Machine-learning estimates, not calculations

Bi$_{2}$MgO$_{6}$ (110)/Na$_{2}$HgO$_{2}$ (001) / estimated r2SCAN+rVV10 / interfacial work of separation: 0.94 J/m2
P-6m2 NbN(10-10) on P6/mmm YGa2(0001) / estimated r2SCAN+rVV10 / interfacial work of separation: 3.09 J/m2
Fd-3m ZrMo2(100) on P4/nmm SrHBr(001) / estimated r2SCAN+rVV10 (remark: this method failed a lab check: work of separation) / interfacial work of separation: 0.67 J/m2
Pmc21 AlInN2(110) [wurtzite (10-10)] on R-3m AgScO2(0001) / estimated r2SCAN+rVV10 / interfacial work of separation: 2.03 J/m2
P6/mmm AlB2(10-12) on P-3m1 Ta2C(01-11) / estimated r2SCAN+rVV10 / interfacial work of separation: 3.3 J/m2
SrAs (10$\bar{1}$0)/Ba$_{2}$BiSbO$_{6}$ (11$\bar{2}$0) / estimated r2SCAN+rVV10 / interfacial work of separation: 1.57 J/m2
AuZn (111)/MgB$_{2}$ (10$\bar{1}$1) / estimated r2SCAN+rVV10 / interfacial work of separation: 2.04 J/m2
ZrRh$_{3}$ (110)/ScPt$_{3}$ (100) / estimated r2SCAN+rVV10 / interfacial work of separation: 4.48 J/m2
CdGeAs$_{2}$ (101)/MoSe$_{2}$ (0001) / estimated r2SCAN+rVV10 / interfacial work of separation: 0.25 J/m2
Ca (111) on TaSi$_{2}$ (0001) (C40 type) / estimated r2SCAN+rVV10 (remark: this method has passed no lab check, and failed one on pairs that react) / interfacial work of separation: 2.41 J/m2
Zn (10$\bar{1}$0)/wurtzite CuI (10$\bar{1}$0) / estimated r2SCAN+rVV10 (remark: this method failed a lab check: work of separation) / interfacial work of separation: 0.59 J/m2
Mn$_{5}$Ge$_{3}$ (10$\bar{1}$0)/Ru (0001) / estimated r2SCAN+rVV10 / interfacial work of separation: 3.76 J/m2
Gd$_{2}$Ti$_{2}$O$_{7}$ (110)/GdAlO$_{3}$ (100) / estimated r2SCAN+rVV10 / interfacial work of separation: 1.33 J/m2
Nb$_{2}$B$_{3}$ (111)/V$_{3}$S (110) / estimated r2SCAN+rVV10 / interfacial work of separation: 3.92 J/m2
Pd$_{13}$Te$_{3}$ (100)/MgTa$_{2}$O$_{6}$ (100) / estimated r2SCAN+rVV10 (remark: this method failed a lab check: work of separation) / interfacial work of separation: 0.92 J/m2
NiMnSb (111)/BaTiF$_{6}$ (11$\bar{2}$0) / estimated r2SCAN+rVV10 (remark: this method failed a lab check: work of separation) / interfacial work of separation: 0.97 J/m2
HfSe$_{3}$ (10$\bar{1}$)/Ta$_{3}$N$_{5}$ (001) / estimated r2SCAN+rVV10 / interfacial work of separation: 1.07 J/m2
Hf$_{5}$Ge$_{3}$ (0001)/Cs$_{2}$S$_{3}$ (110) / estimated r2SCAN+rVV10 (remark: this method failed a lab check: work of separation) / interfacial work of separation: 1.46 J/m2
LaS (100)/LiGa (110) / estimated r2SCAN+rVV10 / interfacial work of separation: 1.11 J/m2
Pm-3m ThRh3(110) on Pca21 ZrO2(110) / estimated r2SCAN+rVV10 (remark: this method failed a lab check: work of separation) / interfacial work of separation: 1.97 J/m2
Ba$_{2}$Nb$_{5}$O$_{9}$ (001)/TaO$_{2}$ (110) / estimated r2SCAN+rVV10 / interfacial work of separation: 1.57 J/m2
InTe (111)/WC (10$\bar{1}$1) / estimated r2SCAN+rVV10 / interfacial work of separation: 2.05 J/m2
hexagonal La (0001)/LaSeF (10$\bar{1}$2) / estimated r2SCAN+rVV10 (remark: this method failed a lab check: work of separation) / interfacial work of separation: 1.41 J/m2
P42/mnm MoO2(101) on Pm-3m Pd3Sn(111) / estimated r2SCAN+rVV10 / interfacial work of separation: 1.86 J/m2